Estimated by a model fitted to DFT

With surrogate r2SCAN, we obtain for Lu_Ag bound to a nearest-neighbour Ag vacancy in Ag (space group Fm-3m) (fcc) a migration enthalpy of 0.81 eV.
With ML-r2SCAN, we obtain for S atom at an interstitial site in the +2 charge state in Si3N4 (β-phase) a migration enthalpy of 0.61 eV.
With ML-predicted HSE06, we obtain for the 0 state of Zn(i) in ZrO2 (space group P42/nmc) (tetragonal) a kinetic barrier to long-range diffusion of 1.33 eV.
Calculations on Pd migration by the interstitial mechanism in Ge (space group Fd-3m) (diamond-cubic, charge +1) with ML-r2SCAN yield a diffusion barrier of 0.14 eV.
With ML-predicted r2SCAN, we obtain for the Nb_Zn-V_Zn pair, q = 0 in ZnO (space group P63mc) (wurtzite) a hopping barrier for long-range diffusion of 1.5 eV.
With ML-predicted r2SCAN, we obtain for migration of interstitial gallium in GeO2 (space group P42/mnm) (rutile, charge +1) an energy barrier for diffusion (excluding formation) of 0.52 eV.
With estimated r2SCAN, we obtain for interstitially diffusing Se in charge state +4 in ZrSiO4 (zircon-type) a migration enthalpy of 1.99 eV.
With surrogate HSE06, we obtain for diffusing B interstitials carrying total charge -1 in In0.5Ga0.5As, with In and Ga in alternate (001) planes (the real alloy is mostly random) a migration energy of 1.11 eV.
With estimated r2SCAN, we obtain for interstitial Pt atoms, q = +2 in ZnS (space group F-43m) (zinc-blende) a migration barrier of 0.93 eV.
With surrogate HSE06, we obtain for Ba atom at an interstitial site in charge state +2 in MoS2 (bulk 2H) a diffusion barrier of 1.41 eV.
With estimated r2SCAN, we obtain for migration of interstitial Br in SiO2 (space group P3221) (α-quartz, charge -1) a long-range migration barrier of 0.23 eV.
Calculations on the interstitial B atom in rock-salt ZrN with surrogate r2SCAN yield a migration energy of 1.7 eV.
Calculations on Ga atom at an interstitial site carrying total charge +3 in Cu2O (cuprite) with ML-estimated r2SCAN yield a migration enthalpy of 0.58 eV.
With estimated r2SCAN, we obtain for Hf(i) in the +2 charge state in zinc-blende ZnTe an activation energy for migration of 1.57 eV.
Calculations on Ti in interstitial configuration in the 0 charge state in InP (zinc-blende) with ML-HSE06 yield a diffusion barrier of 1.23 eV.
Calculations on Al(i) with charge +1 in TiO2 (anatase) with ML-estimated r2SCAN yield a rate-limiting migration barrier of 1.37 eV.
Calculations on diffusing W interstitials in charge state +2 in zinc-blende AlAs with surrogate r2SCAN yield a rate-limiting migration barrier of 1.42 eV.
With ML-estimated HSE06, we obtain for interstitial N, q = -3 in GaP (space group F-43m) (zinc-blende) a diffusion barrier of 1.55 eV.
Calculations on interstitially diffusing Hf carrying total charge +2 in SiC (space group P63mc) (4H) with ML-HSE06 yield a diffusion barrier of 2.25 eV.
Calculations on diffusing Be interstitials [+2] in bixbyite Sc2O3 with ML-predicted HSE06 yield a kinetic barrier to long-range diffusion of 1.58 eV.
With estimated r2SCAN, we obtain for Cu(i) with charge -1 in SiGe, ordered as zinc blende (the real alloy is random) a migration barrier of 0.64 eV.
With surrogate r2SCAN, we obtain for substitutional Ta on the Si sublattice diffusing with a Si vacancy carrying total charge -1 in silicon a hopping barrier for long-range diffusion of 2.21 eV.
With ML-estimated r2SCAN, we obtain for I(i) in charge state +1 in cubic BN a migration barrier of 2.69 eV.
With ML-r2SCAN, we obtain for W(Be) diffusing via V(Be) with charge 0 in wurtzite BeO a rate-limiting migration barrier of 2.65 eV.